Machine-learning estimates for real and hypothetical materials (not simulated directly)

Calculations on a (100) slab of intermetallic Pd₇In (space group Fm-3m) with ML-DFT-r2SCAN yield a DFT-r2SCAN NH₃ adsorption energy of -0.86 eV.

With ML-DFT-r2SCAN, we obtain for Ba2Sc3MnNiPt2 (space group Fmmm) a plasma energy ħω_p of 2.14 eV.

With an ML model of the study of adsorption in HSE06 (starting from r²SCAN+rVV10's structures), we obtain for the (0001) surface of Sn5Te6 (space group R-3m) an E_ads of CO (HSE06) of 0.00 eV.

With ML-DFT-HSE06, we obtain for the sodium scandium titanium oxide NaScTiO₄ (space group Pmc2₁) an optical dielectric constant of 4.20.

With ML-r²SCAN+rVV10, we obtain for CdHg₃Sb₂N₆ (space group P2₁) a bulk modulus of 91 GPa.

With ML-r²SCAN+rVV10 with HSE06 band edges, we obtain for ML WSSe (Se side down)/gold (100) (remark: this method failed a lab check) a Φ_Bn of 1.14 eV.

With ML-r²SCAN+rVV10, we obtain for melt-quenched amorphous Si₀.₆₄Zr₀.₂₄Al₀.₁₂O₁.₉₄ (remark: a learned potential made the glass) a ΔE_f of -3.13 eV atom⁻¹.

With ML-r²SCAN+rVV10, we obtain for Li₄Ge₃Te₈Pt (space group Pm-3) (remark: without LO-TO splitting) an ω_max(Γ) of 309 cm⁻¹.

Calculations on melt-quenched amorphous As₁₆Se₃₂Ta₅₂ with ML-r²SCAN+rVV10 (remark: a learned potential made the glass) yield a ΔE_f of -0.48 eV atom⁻¹.

Calculations on amorphous B66Al20Na14 oxide with ML-r²SCAN+rVV10 (remark: a learned potential made the glass) yield a ΔE_f of -2.66 eV atom⁻¹.

With ML-DFT-r2SCAN, we obtain for intermetallic Rh₂Au₂Pd (space group R-3m) an estimated VBM–CBM gap of 0.00 eV.

Calculations on the mercury telluride/InSb₀.₀₆₂₅As₀.₉₃₇₅ heterojunction, (001) orientation, at the in-plane lattice constant of GaSb with ML-HSE06 + spin-orbit coupling (remark: this method failed a lab check) yield a band offset VBM(first layer) − VBM(second layer) of 0.50 eV.

Calculations on a (0001) slab of MgSiF₆ (magnesium hexafluorosilicate) (space group R-3) (from the bulk band edges) with ML-r²SCAN+U yield a VBM depth below vacuum of 11.11 eV.

With ML-r²SCAN+rVV10, we obtain for SiW₂SeF₁₈ (space group I4/m) an electron effective mass m* of 21.5 m_0.

Calculations on a tungsten (110) coating on strontium orthotitanate (001) with ML-r²SCAN+rVV10 with HSE06 band edges yield a Φ_Bn of -0.19 eV.

Calculations on HgCdBr3 (space group C2/m) with ML-r²SCAN+rVV10 yield an electron effective mass m* of 0.61 m_0.